# A fitted model's guesses for real and hypothetical materials

At the ML model of a dielectric-dependent hybrid + SOC level, the NaTaO3/SrHfO3 heterojunction on a (001) BaSnO3 substrate (remark: this method failed a lab check) shows a conduction band lineup (SrHfO3 measured from NaTaO3) of 2.11 eV.
At the ML model of a dielectric-dependent hybrid + SOC level, the YInO3/KxNa1−xNbO3 (x = 0.5) heterojunction on a (001) KNbO3 substrate (remark: this method failed a lab check) shows a conduction band lineup (K0.5Na0.5NbO3 measured from YInO3) of -1.88 eV.